Output of a DFT surrogate (not calculations)

(001)-oriented Au1 Ca1 Ga2 Ir1 surface in P4/nmm, tetragonal by ML-r2SCAN+rVV10 -> surface energy 1.26 J/m2
RuAl(110) on top of B-type pentoxide-structured Nb2O5(100) by ML-r2SCAN+rVV10 with HSE06 band edges -> electron barrier 0.56 eV
Cd1 S1 Te1 Zn1 in R3m, rhombohedral, 300 K by ML-r2SCAN+rVV10 -> isotopically pure lattice thermal conductivity 7.7 W/(m K)
Pd8 Sc4 Tm3 in Fm-3m, cubic by ML-DFT (PBEsol) (remark: 4f levels left out) -> predicted band gap 0.00 eV
In0.375Ga0.625As/In0.4375Al0.5625As0.8125Sb0.1875 on In0.25Al0.75As(001) by ML-HSE06+SOC (remark: this method failed a lab check) -> electron barrier from the first layer into the second 0.59 eV
B1 Cr2 Ga1 in P6_3/mmc, hexagonal, boron–gallium anti-site defect pair, charge: 0 by ML-DFT (r2SCAN) -> energy to exchange two nearby atoms 3.12 eV
non-crystalline Si-Al-Y-O-N (cation ratio Si:Al:Y = 55:34:11, N/(N+O) = 0.41) by ML-r2SCAN+rVV10 (remark: a learned potential made the glass) -> density 3.21 g/cm³
Bi1 O4 Sc1 in Cmmm, orthorhombic, N on the O site by ML-r2SCAN with HSE06 band edges (remark: further charges may be stable) -> transition level above valence band (+1/0) 0.90 eV
Y4Ni13Ge7Ir2N6 in R3m by ML-DFT (r2SCAN) -> shear modulus 73 GPa
(001)-oriented Be3 La4 Pd2 surface in P2/m, monoclinic by ML-DFT (r2SCAN) -> work function 2.65 eV
RaZn2O3 in Immm, Fe on Zn's site by ML-hybrid DFT (HSE06) (remark: further charges may be stable) -> transition level above valence band (+1/0) 2.17 eV
W(110) on top of rock salt-structured NaCl(110) by ML-r2SCAN+rVV10 with HSE06 band edges -> electron barrier 2.11 eV